Machine-learning estimates for real and hypothetical materials (not simulated directly)

With ML-DFT-r2SCAN, we obtain for Co₃Fe₂Si₃ (space group Pn3̄m, No. 224) a predicted band gap of 0.00 eV.
Calculations on Fe₈Si₃Ni₆B(001) surface (space group Cmcm, No. 63) with ML-DFT-r2SCAN yield a work function of 4.55 eV.
Calculations on an In_Se center in LiIn₅Se₈ (space group P4̄2m, No. 111) with ML-DFT-HSE06 (remark: further charges may be stable) yield a transition level above valence band (+1/0) of 1.55 eV.
Calculations on K₁₃Co₁₇O₃₂ (space group I4̄, No. 82) with ML-r2SCAN+U yield a bulk modulus of 59 GPa.
With ML-DFT-HSE06, we obtain for an O_Cl center in PrOCl (space group P4/nmm, No. 129) (remark: further charges may be stable; 4f levels left out) a transition level above valence band (+1/0) of 1.89 eV.
Calculations on amorphous As78Al22 oxynitride with 40% N with ML-DFT-r2SCAN (remark: a learned potential made the glass) yield a formation energy of -1.45 eV/atom.
Calculations on RbEuSiS₄ (space group P2₁2₁2₁, No. 19) with ML-r2SCAN+rVV10 yield a bulk modulus of 26.8 GPa.
With ML-r2SCAN+U+rVV10, we obtain for Li₇Si₅O₁₆ (space group P1, No. 1) a formation energy of -2.50 eV/atom.
Calculations on Sc3Al3Zn6Te15Se (space group F222) with ML-r2SCAN+rVV10 yield a bulk modulus of 40.2 GPa.
Calculations on CuAu(101) on a Si₃N₄(101̄0) (α-silicon nitride structure) substrate with ML-r2SCAN+rVV10 (remark: this method failed a lab check) yield a work of separation of 1.67 J/m².
Calculations on Sr₃Au₃Ga₈ (space group C2/m, No. 12) with ML-DFT-r2SCAN yield a bulk modulus of 66 GPa.
Calculations on S on B's site in Na3BS3 (space group C2/c) (in the growth that favours it most) with ML-r2SCAN+rVV10 with HSE06 band edges (remark: further charges may be stable) yield a formation energy with Fermi level in mid gap of 1.13 eV.
Calculations on Ta alloyed with Zn (T = 550 K) with ML-DFT-r2SCAN yield a free energy of segregation to grain boundaries of -0.81 eV.
Calculations on CoIn (space group P4/mmm) with ML-DFT-PBEsol yield a resistivity at 300 K of 13.5 μΩ cm.
Calculations on RuSi (space group Pnma, No. 62) with ML-DFT-HSE06 yield a predicted band gap of 0.00 eV.
With ML-r2SCAN+rVV10, we obtain for Cs₄NaTa₄Ag₇S₁₆ (space group C2/m, No. 12) a hole mass of 1.97 m_e.